Within ML-DFT (r2SCAN), the (112) face of Mo₇C (I4/m, #87) is found to have a work function of 4.11 eV.